Calculated results with some random noise added

Crystal, Space group, System, Method, Result
4H-silicon carbide, -, complex formed by vanadium replacing Si and interstitial F, approximate HSE06, (−/0) defect level below the bottom of the conduction band 2.1 eV
alpha-aluminum oxide, -, Ca–N complex (Ca(Al)–N(O)), approximate HSE06, (2−/−) defect level above the top of the valence band 4.65 eV
β-gallium(III) oxide, -, "S–vacancy pair moving on the O sublattice, net charge 0", approximate r2SCAN, migration energy barrier along the [0 1 0] direction 3.62 eV
2H-molybdenum disulphide, No. 194, O–P complex (O(S)–P(S)), approximate HSE06, Eb for O(S) (q = 0) + P(S) (q = -1) + h⁺ -> (O(S)–P(S)) (q = 0) (isolated defects minus complex) 0.39 eV